Surrogate-model predictions

Formula	Symmetry	Case	Functional	Remark	Result
zinc-blende GaP	F-43m	Y on Ga's site next to interstitial vanadium (V, which isn't a vacancy)	ML-estimated HSE06 hybrid DFT	-	binding energy (Y<sub>Ga</sub><sup>×</sup> + vanadium<sub>i</sub><sup>×</sup> ⇌ (Y<sub>Ga</sub>-vanadium<sub>i</sub>)<sup>×</sup>, positive = bound) 0.28 eV
WC-type TaN	-	Au(N) diffusing via V(N)	ML-r2SCAN	-	rate-limiting migration barrier 4.94 eV
2H-WS2	P63/mmc	Cd occupying one W site next to O at an interstitial site	ML-estimated HSE06	shallow levels aren't counted	depth of the -2/-3 level below the CBM 0.21 eV
monoclinic HfO2	-	Mn interstitial paired with an interstitial Cu atom at nearest-neighbour distance	ML-predicted HSE06	shallow levels aren't counted	(+3/+2) level measured from the valence band maximum 2.44 eV